Crystal, Symmetry, System, Theory, Remark, Result
"crystalline Zr3ScC4/a-Al2O3 gate stack, with 2 interfacial O atoms per nm²", -, -, ML-r2SCAN meta-GGA, a learned potential made the glass, W_sep (unrelaxed) 3.3 J/m^2
Mo2C/GaN (000-1) interface, -, -, ML-r2SCAN meta-GGA, -, specific interface energy γi 1.0 J/m^2
Mn, "P4132, No. 213", isolated Sb impurity, ML-r2SCAN meta-GGA, -, dissolution energy from the elemental solute -0.1 eV
Cr2Li2NaH9, "P-3m1, No. 164", -, ML-r2SCAN meta-GGA, -, effective mass of electrons 1.3 m_e
Cu3Au (111) on a B-terminated TiB2 (0001) substrate, -, -, ML-r2SCAN+rVV10, this method failed a lab check, interfacial work of separation 3.6 J/m^2
TaC (100)/monolayer SnS, -, -, ML-r2SCAN+rVV10 with HSE06 band edges, this method failed a lab check, n-type Schottky barrier 0.5 eV
glassy GaGeTeSe (atomic ratio Ga:Ge:Te:Se = 9:18:46:27), -, -, ML-r2SCAN+rVV10, a learned potential made the glass, E 20 GPa
amorphous Al53Si47 oxynitride with 29% N, -, -, ML-HSE06 hybrid DFT, a learned potential made the glass, estimated E_gap (incl. tail states) 4.4 eV
Y, "P63/mmc, No. 194", isolated Si impurity, ML-r2SCAN meta-GGA, -, dissolution energy from the elemental solute -1.1 eV
amorphous Hf88Ge12 oxynitride with 7% N, -, -, ML-r2SCAN+rVV10, a learned potential made the glass, density 9.0 g/cm3
SbBr4F, "I-4, No. 82", -, ML-r2SCAN+D4, -, estimated energy band gap 1.2 eV
Ge3Ir2Se3, "R-3, No. 148", -, ML-r2SCAN meta-GGA, -, hole effective mass 0.18 m_e